Machine-learning estimates, not calculations

Compound, Method, Remark, Work of separation [J m-2]
P42/mnm IrO2(100) with a P6/mmm ThIr5(0001) overlayer, surrogate r2SCAN+rVV10, -, 3.7
Fm-3m Rh(100) on Fd-3m Si(111), surrogate r2SCAN+rVV10, this method failed a lab check: work of separation, 4.8
I4/mcm Mo5Si3(110) with a Pm-3n W(110) overlayer, surrogate r2SCAN+rVV10, -, 5.2
Pm-3m YbPd(111) with a Fm-3m Au(111) overlayer, surrogate r2SCAN+rVV10, -, 2.7